Machine-learning estimates (not calculations).

When Sr₂SnGeO₆ (I4/m, no. 87) is calculated with ML-r²SCAN, the E_form is -2.45 eV atom⁻¹. We ran ML-HSE on the (100) surface of RbMn(NH2)3 (P21/c) (from the bulk band edges) and found that its IP is 3.67 eV. We ran ML-HSE06 + spin-orbit coupling on the HgₓMg₁₋ₓS (x = 0.0625)/Si heterojunction, (110) orientation, at the in-plane lattice constant of Ge (remark: this method failed a lab check) and found that its ΔEc (Si relative to Hg₀.₀₆₂₅Mg₀.₉₃₇₅S) is -0.37 eV. When BL GeSe₂ is calculated with ML-r²SCAN+rVV10 (remark: this method failed a lab check), the separation work is 0.262 J/m2. We ran ML-r²SCAN+rVV10 on BL NiPS₃ (remark: this method failed a lab check) and found that its separation work is 0.276 J/m2. We ran ML-r²SCAN+rVV10 on amorphous Ti39Si41Se14Te6 (remark: a learned potential made the glass) and found that its material density is 4.39 g/cm^3. We ran ML-HSE06 + spin-orbit coupling on the Si₁₋ₓSnₓ (x = 0.0625)/Si₁₋ₓGeₓ (x = 0.625) heterojunction, (110) orientation, at the in-plane lattice constant of Ag (remark: this method failed a lab check) and found that its ΔEv (Si₀.₉₃₇₅Sn₀.₀₆₂₅ relative to Si₀.₃₇₅Ge₀.₆₂₅) is -0.22 eV. We ran ML-r²SCAN on ErNiAl₄Ge₂ (R3̄m, no. 166) and found that its bulk resistivity at room temperature is 14.3 micro-ohm cm.